Surrogate-model predictions for known or invented materials (not first-principles results)

amorphous Zr–Ti–Fe–Ni (52 at.% Zr, 25 at.% Ti, 16 at.% Fe and 7 at.% Ni) was studied in ML-r²SCAN (remark: a learned potential made the glass), where its density equals 6.40 g cm⁻³.